crystal & symmetry & method & remark & result \\
\hline
LaYCo2O6 & Pmc21 & ML-r²SCAN+U & without LO-TO splitting & top zone-centre optical mode 687 cm^-1 \\
C20H20AgF6N4Sb & I-4 & ML-r²SCAN+rVV10 & - & effective mass of electrons 5.3 m₀ \\
InP/GaAs0.125Sb0.875 on InP(001) & - & ML-HSE06+SOC & this method failed a lab check & valence band step from GaAs0.125Sb0.875 to InP -1.16 eV \\
Rh(001)/β-NaFeO2-structured LiGaO2(010) & - & ML-r²SCAN+rVV10 with HSE06 band edges & - & n-type Schottky barrier 1.86 eV \\
melt-quenched amorphous Ga0.49Si0.42Hf0.09O0.971N0.523 & - & ML-r2SCAN meta-GGA & a learned potential made the glass & static dielectric constant ε0 10.2 \\
Al2TeS2 & P2/c & ML-HSE06 hybrid DFT & - & estimated bandgap energy 3.18 eV \\
iridium gallium antimonide (IrGaSb6) & C2/m & ML-r2SCAN meta-GGA & - & estimated bandgap energy 0.00 eV \\
Zr4Ni5B8W15 & Cmmm & ML-r²SCAN, quasi-harmonic to first order & - & average linear CTE at 300 K (r2SCAN) 5.7 ppm/°C \\